ML-r²SCAN+rVV10 predicts that a (10-1) slab of MgPdCuCdSb2 in Cc has a surface energy per unit area of 0.98 J m-2.